Machine-learning estimates, not calculations

| Formula | Space group | Case | Functional | Remark | Result |
|---|---|---|---|---|---|
| 4H-SiC | P63mc | nearest-neighbor pair of Mo at a Si site and Ge substituting for Si | surrogate HSE06 | shallow levels aren't counted | ε(+2/+1) measured down from the conduction band edge 2.38 eV |
| HfZrO4 | Pc | Zn_Zr-N_i complex, an ordered alloy | estimated HSE06 | shallow levels aren't counted | 0/-1 transition level relative to the CBM (downward) 2.98 eV |